Approximate values from a learned model for known or invented materials:

| formula | symmetry | method | result |
|---|---|---|---|
| Ni15ZnSi4 | P4/mmm | ML-r2SCAN | plasma frequency 2.00 eV |
| IrGe deposited on CdS(10-10) | - | ML-r2SCAN | interfacial energy σ 1.12 J m-2 |